Machine-learning estimates, not calculations

hexagonal TaB2(10-11)/WC-type ZrTe(10-11) stack by ML-predicted r²SCAN+rVV10 -> work of separation 2.4 J m-2
ZrC(110) (rock salt structure) with a Re(0001) overlayer by ML-predicted r²SCAN+rVV10 (remark: this method has passed no lab check, and failed one on pairs that react) -> work of separation 4.9 J m-2
Al(001) on Ti2N(110) (anti-rutile structure) by ML-predicted r²SCAN+rVV10 (remark: this method has passed no lab check, and failed one on pairs that react) -> work of separation 3.2 J m-2
Im-3m Na(100) on Pm-3m SrTl(111) by ML-predicted r²SCAN+rVV10 -> work of separation 0.8 J m-2
P-6m2 NbN(10-11) on I4/mcm Ta2Ni(101) by ML-predicted r²SCAN+rVV10 -> work of separation 4.7 J m-2
P4/mmm Sr2Nb5O9(001) on Ibam SiSe2(110) by ML-predicted r²SCAN+rVV10 (remark: this method failed a lab check: work of separation) -> work of separation 0.7 J m-2
tetragonal ZrH2(101)/hexagonal NbN(10-10) stack by ML-predicted r²SCAN+rVV10 -> work of separation 2.9 J m-2
Im-3m Nb(111) on P-31m Ta2N(0001) by ML-predicted r²SCAN+rVV10 -> work of separation 4.5 J m-2
NiAl(110) on Al2O3(100) (β-gallia structure) by ML-predicted r²SCAN+rVV10 (remark: this method failed a lab check: a work of adhesion's change between two substrates) -> work of separation 0.5 J m-2
bct Pa(110)/orthorhombic Hf3AlN(001) stack by ML-predicted r²SCAN+rVV10 -> work of separation 3.7 J m-2
orthorhombic ZrSi(010)/sulvanite-type Cu3VSe4(110) stack by ML-predicted r²SCAN+rVV10 (remark: this method failed a lab check: work of separation) -> work of separation 1 J m-2
Pnma TiSi(210) on P21/m Nb2Se3(10-1) by ML-predicted r²SCAN+rVV10 -> work of separation 1 J m-2
Cmcm AgCuS(010) on I-42m Ag2ZnSnS4(001) by ML-predicted r²SCAN+rVV10 -> work of separation 0.4 J m-2
P4/nmm ZrSiSe(001) on P42/nmc ZrO2(001) by ML-predicted r²SCAN+rVV10 (remark: this method failed a lab check: work of separation) -> work of separation 1.2 J m-2
hexagonal WN(0001)/triclinic HfZrO4(101) [baddeleyite (-101)] stack by ML-predicted r²SCAN+rVV10 (remark: this method failed a lab check: work of separation) -> work of separation 2.3 J m-2
marcasite-type CuSe2(101)/cubic CsHgF3(100) stack by ML-predicted r²SCAN+rVV10 (remark: this method failed a lab check: work of separation) -> work of separation 0.7 J m-2
α-W(110)/cubic LaTe(100) stack by ML-predicted r²SCAN+rVV10 -> work of separation 1.9 J m-2
PbFCl-type CaHBr(001)/monoclinic Ta2O5(110) stack by ML-predicted r²SCAN+rVV10 -> work of separation 0.3 J m-2
rhombohedral Bi2Se3(0001)/trigonal SrZn2P2(0001) stack by ML-predicted r²SCAN+rVV10 -> work of separation 0.5 J m-2
cubic LiBr(110)/orthorhombic SiS2(100) stack by ML-predicted r²SCAN+rVV10 -> work of separation 0.1 J m-2
monoclinic CuAl(001)/tetragonal Hf2Si(001) stack by ML-predicted r²SCAN+rVV10 -> work of separation 3.8 J m-2
hexagonal WSe2(0001)/ilmenite-type CaSnO3(10-14) stack by ML-predicted r²SCAN+rVV10 -> work of separation 0.4 J m-2
tetragonal CdSiAs2(101)/NaCl-type NaH(100) stack by ML-predicted r²SCAN+rVV10 -> work of separation 0.3 J m-2
hexagonal MoTe2(0001)/rhombohedral RbHoS2(0001) stack by ML-predicted r²SCAN+rVV10 -> work of separation 0.2 J m-2